# Approximate values from a learned model (not calculations)

Sr5Mn6 in Cmmm, #65 / ML-r2SCAN / interband contribution to ε2 at 5 eV: 2.92